Estimates from a network trained on simulations for known or invented materials.

[ML-r²SCAN+rVV10] bilayer LaI2 (remark: this method failed a lab check): work of adhesion = 0.211 J/m2
[ML-r²SCAN+rVV10] amorphous Si31S69 (remark: a learned potential made the glass): mass density ρ_m = 2.05 g cm⁻³